# Output of a DFT surrogate for materials that may not exist (not simulated directly)

Calculations on Cu₂ZnSiS₄(110) (Pmn2₁) on top of SiC(110) (F-43m) with ML-r2SCAN+rVV10 with HSE06 band edges yield a valence offset (film less substrate) of 0.56 eV.
With ML-r2SCAN+U, we obtain for SrFe4Se8 (space group P-421c) a formation energy of -0.57 eV per atom.
Calculations on the (110) surface of AuCuSe₃ (space group C2/c) with ML-r²SCAN yield an adsorption energy of O by r2SCAN of 1.98 eV.
With an ML model of the study of adsorption in HSE06 (starting from r2SCAN's structures), we obtain for the (110) surface of Mn4Ga3SiIr8 (space group Fm-3m) an adsorption energy of CO by HSE06 of -2.11 eV.
With ML-G0W0 with spin-orbit coupling, we obtain for stannite SnCdAg₂S₄ a predicted band gap of 1.28 eV.
Calculations on the (010) surface of HfBaF₆ (space group P1) (from the bulk band edges) with ML-r²SCAN yield an ionization energy of 9.54 eV.
Calculations on the (010) surface of BiY₄S₂ (space group Cmcm) with ML-PBEsol yield a work function of 3.39 eV.
Calculations on amorphous Si82Ti18 oxynitride with 34% N with ML-r2SCAN+rVV10 (remark: a learned potential made the glass) yield a density of 2.80 g/cm³.
With ML-r²SCAN, we obtain for crystalline Cd3MoN4 on amorphous Al2O3 with 7 O/nm² between them (remark: a learned potential made the glass; this method failed a lab check) an effective work function of 5.30 eV.
With ML-r²SCAN, we obtain for the (011) surface of Ir₂Fe (space group Imma) a work function of 4.78 eV.
Calculations on the (001) surface of C₂₀H₂₂Br₂N₂O₂ (space group P-1) (from the bulk band edges) with ML-HSE06 yield an ionization energy of 5.74 eV.
Calculations on Y₂CaGeO₆ (space group R3) with ML-r²SCAN (remark: without LO-TO splitting) yield a highest zone-center phonon of 650 cm⁻¹.
With ML-r²SCAN, we obtain for the (10-10) surface of FeW₃ (space group P3m1) a work function of 4.47 eV.
Calculations on the (112) surface of Nb₂SrNa₂O₇ (space group I4/mmm) with ML-r²SCAN yield an ionization energy of 5.49 eV.
With an ML model of an optimally tuned hybrid with spin-orbit coupling, we obtain for Ti₃Sb₄O₁₂ (space group I-43d) a predicted band gap of 5.33 eV.
Calculations on amorphous 44HfO₂-41ZrO₂-15SiO₂ (mol%) with ML-r²SCAN (remark: a learned potential made the glass) yield a static dielectric constant of 18.0.